{"formula": "Na2BiSbS4", "sg": "Imma", "xc": "ML-HSE", "predicted band gap [eV]": 1.65}
{"formula": "CsKNa2O5Sb2", "sg": "P2_1/m", "xc": "ML-HSE", "predicted band gap [eV]": 3.81}
{"formula": "NaNiNpPb6S12", "sg": "Pmm2", "xc": "ML-HSE", "predicted band gap [eV]": 0.54}
{"formula": "AuSZr3", "sg": "Immm", "xc": "ML-HSE", "predicted band gap [eV]": 0.00}
{"formula": "Ho2S5Sc2", "sg": "C2/m", "xc": "ML-GW (G₀W₀@HSE06)", "remark": "4f levels left out", "predicted band gap [eV]": 0.56}
{"formula": "Be3HfMg8S12", "sg": "P1", "xc": "ML-HSE", "predicted band gap [eV]": 1.30}
{"formula": "Si2B11P", "sg": "Cm", "xc": "ML-HSE", "predicted band gap [eV]": 2.62}
{"formula": "O8PtRb2Se8", "sg": "Pmmn", "xc": "ML-HSE", "predicted band gap [eV]": 2.73}
{"formula": "Nb3O8Ti", "sg": "P-4m2", "xc": "ML-HSE", "predicted band gap [eV]": 0.00}
{"formula": "CdS6Sr2U", "sg": "R3", "xc": "ML-HSE", "predicted band gap [eV]": 2.08}
{"formula": "Rb2KCrF6", "sg": "P4/nnc", "xc": "ML-HSE", "predicted band gap [eV]": 5.82}
{"formula": "SrHgBeTe3", "sg": "Cc", "xc": "ML-HSE", "predicted band gap [eV]": 1.93}